# A fitted model's guesses for possibly hypothetical materials

compound, space group, system, theory, remark, result
Y5PtBi2, #63, -, ML-r2SCAN+rVV10, -, formation energy -0.94 eV/atom
LiGaTiGeSe6, Cm, -, ML-r2SCAN, -, static dielectric constant 20.0
Sc3V2Si3, #193, -, ML-r2SCAN, -, shear modulus 89 GPa
Zn(IO3)2, Pbcn, -, ML-r2SCAN+rVV10, without LO-TO splitting, highest zone-center phonon 823 cm-1
Ti3Ga2In, P-3m1, (0001) surface, ML-r2SCAN, -, surface energy 1.47 J/m2
Ce3Ru2Al4, #174, -, ML-r2SCAN, -, bulk modulus 89 GPa
LaP3O9, #20, "(011) facet, from the bulk band edges", ML-r2SCAN, -, ionization potential 7.93 eV
HgAsP, Pna21, -, "ML-r2SCAN+rVV10, without spin-orbit coupling, over all directions", -, electron effective mass 0.267 m_e